Surrogate-model predictions

Compound, Symmetry, Case, Theory, Remark, Result
tetragonal STO, I4/mcm, iron atom occupying a titanium lattice site next to a bromine atom occupying an oxygen lattice site, ML-hybrid DFT (HSE06), shallow levels aren't counted, transition level below conduction band (+4/+3) 2.99 eV
beta-gallium(III) oxide, C2/m, yttrium atom occupying a gallium lattice site next to a nitrogen atom occupying an oxygen lattice site, ML-predicted hybrid DFT (HSE06), shallow levels aren't counted, transition level below conduction band (+2/+1) 3.08 eV
cadmium telluride (CdTe), -, tellurium monovacancy next to a beryllium atom occupying a cadmium lattice site, ML-predicted hybrid DFT (HSE06), shallow levels aren't counted, transition level below conduction band (+2/0) 0.36 eV
hafnium orthosilicate (HfSiO4), I4_1/amd, silicon monovacancy next to a magnesium atom occupying a silicon lattice site, estimated hybrid DFT (HSE06), shallow levels aren't counted, transition level below conduction band (0/-2) 5.17 eV
quartz (silicon dioxide), P3_221, interstitial carbon next to a fluorine atom occupying an oxygen lattice site, ML-predicted hybrid DFT (HSE06), shallow levels aren't counted, transition level below conduction band (+3/+2) 6.81 eV
HfO2, Pca21, C on O's site next to interstitial Li, ML-hybrid DFT (HSE06), shallow levels aren't counted, transition level below conduction band (+5/+3) 3.36 eV
gallium(III) arsenide (GaAs), -, interstitial beryllium next to a selenium atom occupying an arsenic lattice site, surrogate hybrid DFT (HSE06), shallow levels aren't counted, transition level below conduction band (+3/+1) 0.89 eV
rutile SnO2, P42/mnm, B on Sn's site next to Sc on Sn's site, estimated hybrid DFT (HSE06), shallow levels aren't counted, transition level below conduction band (0/-1) 1.52 eV
tungstenite (tungsten disulphide), P6_3/mmc, tungsten monovacancy next to an aluminum atom occupying a tungsten lattice site, ML-predicted hybrid DFT (HSE06), shallow levels aren't counted, transition level below conduction band (-2/-3) 0.65 eV
4H-silicon carbide, P6_3mc, tellurium atom occupying a carbon lattice site next to a boron atom occupying a silicon lattice site, ML-hybrid DFT (HSE06), shallow levels aren't counted, transition level below conduction band (+1/-1) 0.27 eV
ordered Hf0.5Zr0.5O2, Pc, "silicon atom occupying a zirconium lattice site next to a potassium atom occupying a hafnium lattice site, ordered alloy structure", ML-estimated hybrid DFT (HSE06), shallow levels aren't counted, transition level below conduction band (-1/-3) 3.58 eV
α-aluminum oxide, R-3c, iron atom occupying an aluminum lattice site next to a carbon atom occupying an aluminum lattice site, ML-hybrid DFT (HSE06), shallow levels aren't counted, transition level below conduction band (-2/-4) 1.8 eV
wurtzite AlN, P63mc, Ta on Al's site next to interstitial Co, ML-estimated hybrid DFT (HSE06), shallow levels aren't counted, transition level below conduction band (0/-1) 0.73 eV
anatase titania, -, interstitial copper next to a tellurium atom occupying an oxygen lattice site, ML-predicted hybrid DFT (HSE06), shallow levels aren't counted, transition level below conduction band (+6/+4) 2.27 eV
monoclinic zirconium dioxide, P2_1/c, indium atom occupying a zirconium lattice site next to a gallium atom occupying an oxygen lattice site, ML-hybrid DFT (HSE06), shallow levels aren't counted, transition level below conduction band (+4/+2) 2.96 eV
magnesia (MgO), -, interstitial nitrogen next to an yttrium atom occupying a magnesium lattice site, ML-predicted hybrid DFT (HSE06), shallow levels aren't counted, transition level below conduction band (+3/+2) 5.99 eV
bixbyite indium(III) oxide, Ia-3, potassium atom occupying an indium lattice site next to a fluorine atom occupying an oxygen lattice site, estimated hybrid DFT (HSE06), shallow levels aren't counted, transition level below conduction band (+2/+1) 2.51 eV
cubic yttria, -, interstitial nickel next to a scandium atom occupying an yttrium lattice site, surrogate hybrid DFT (HSE06), shallow levels aren't counted, transition level below conduction band (-1/-2) 0.17 eV
wurtzite beryllia, -, zinc atom occupying a beryllium lattice site next to a selenium atom occupying an oxygen lattice site, estimated hybrid DFT (HSE06), shallow levels aren't counted, transition level below conduction band (+2/+1) 8.33 eV
hexagonal La2O3, P-3m1, interstitial Fe next to interstitial Li, estimated hybrid DFT (HSE06), shallow levels aren't counted, transition level below conduction band (+5/+4) 4.54 eV
zinc-blende boron nitride, -, interstitial nickel next to interstitial sodium, ML-estimated hybrid DFT (HSE06), shallow levels aren't counted, transition level below conduction band (+3/+2) 5.67 eV
alpha-quartz germania, P3_121, interstitial chlorine next to a sodium atom occupying a germanium lattice site, ML-predicted hybrid DFT (HSE06), shallow levels aren't counted, transition level below conduction band (+2/+1) 4.86 eV
zinc(II) selenide (ZnSe), -, interstitial carbon next to a chlorine atom occupying a selenium lattice site, ML-estimated hybrid DFT (HSE06), shallow levels aren't counted, transition level below conduction band (0/-1) 0.14 eV
gallium(III) nitride (GaN), -, interstitial beryllium next to interstitial beryllium, estimated hybrid DFT (HSE06), shallow levels aren't counted, transition level below conduction band (+4/+2) 0.67 eV
ZrSiO4, I41/amd, Al on Si's site next to As on O's site, estimated hybrid DFT (HSE06), shallow levels aren't counted, transition level below conduction band (+2/+1) 4.17 eV
2H-molybdenum disulphide, -, selenium atom occupying a sulfur lattice site next to a magnesium atom occupying a molybdenum lattice site, ML-hybrid DFT (HSE06), shallow levels aren't counted, transition level below conduction band (-1/-2) 0.81 eV
fluorite calcium fluoride, -, zinc atom occupying a calcium lattice site next to an oxygen atom occupying a fluorine lattice site, estimated hybrid DFT (HSE06), shallow levels aren't counted, transition level below conduction band (0/-1) 5.39 eV
carbon (C), Fd-3m, substitutional tellurium impurity next to a substitutional boron impurity, ML-hybrid DFT (HSE06), shallow levels aren't counted, transition level below conduction band (+1/0) 1.21 eV